A fitted model's guesses for materials that may not exist.

Au-Mg compound Au3Mg2 (Pnma) by ML-r2SCAN → maximum ρλ over the transport axes 18 ×10⁻¹⁶ Ω m²
Cu-Hf-Zn compound Cu2HfZn (Fm-3m), neutral copper vacancy (V_Cu), Cu-rich chemical potentials by ML-r2SCAN → ΔEf without atomic relaxation 1.0 eV
LiTlIr4Br12 (P21) by ML-r2SCAN+U+rVV10 shifted to the HSE06 gap → direct absorption coefficient at 589 nm 0 per μm
CuGe3Pt6Au2 (Imma) by ML-r2SCAN → average elastic wave velocity vm 1.7 km s⁻¹